Rough figures, taken from calculations and perturbed at random

1. HfO2 (Pca21), nearest-neighbor pair of a V_O vacancy and substitutional Al on the Hf sublattice: approximate HSE06 reaction energy gain for Al_Hf(-1) + v_O(+1) → Al_Hf–v_O(0) 1.09 eV